Rough figures, taken from calculations and perturbed at random

corundum (aluminum(III) oxide), nearest-neighbor Ca_Al–V_Al pair by approximate hybrid DFT (HSE06) (remark: Ca_Al–v_Al(-1) can rearrange into a lower defect; Ca_Al–v_Al can rearrange into a lower defect) -> E(2−/−) - E_VBM 2.07 eV
InGaZnO4 (P2/m), vacancy of O next to a vacancy of O, an ordered alloy by approximate hybrid DFT (HSE06) -> E(0/2+) - E_VBM 3.24 eV
α-gallium mononitride, nearest-neighbor Si_Ga–F_i pair by approximate hybrid DFT (HSE06) (remark: F_i can rearrange into a lower defect) -> pairing energy (positive means attraction) for Fermi energy at mid-gap 0.46 eV
monoclinic ordered Hf0.5Zr0.5O2 (Pc), nearest-neighbor Ga_Hf–Y_Hf pair, ordered mixed crystal by approximate hybrid DFT (HSE06) (remark: some electrons of Ga_Hf–Y_Hf(-4) may be the host's own; the host may rearrange around Ga_Hf–Y_Hf(-4); some electrons of Ga_Hf(-3) may be the host's own; the host may rearrange around Ga_Hf(-3)) -> pairing energy (positive means attraction) for Ga_Hf′′′ + Y_Hf′ ⇌ (Ga_Hf-Y_Hf)′′′′ -0.26 eV
monoclinic ZrO2 (P21/c), C on O's site next to interstitial F by approximate hybrid DFT (HSE06) (remark: C_O–F_i(+4) can rearrange into a lower defect; C_O–F_i can rearrange into a lower defect; F_i can rearrange into a lower defect) -> pairing energy (positive means attraction) for C_O••••• + F_i′ ⇌ (C_O-F_i)•••• 2.32 eV
2H-aluminium nitride, nearest-neighbor Ga_Al–N_i pair by approximate hybrid DFT (HSE06) -> E(+/2+) - E_VBM 0.51 eV
monoclinic HfO2 (P21/c), Nb on Hf's site next to Sc on Hf's site by approximate hybrid DFT (HSE06) -> pairing energy (positive means attraction) for Nb_Hf• + Sc_Hf× ⇌ (Nb_Hf-Sc_Hf)• -0.2 eV
hexagonal lanthanum sesquioxide (P-3m1), nearest-neighbor Ge_La–N_O pair by approximate hybrid DFT (HSE06) (remark: some electrons of Ge_La–N_O(-4) may be the host's own) -> pairing energy (positive means attraction) for Ge_La′′′ + N_O′ ⇌ (Ge_La-N_O)′′′′ 0.57 eV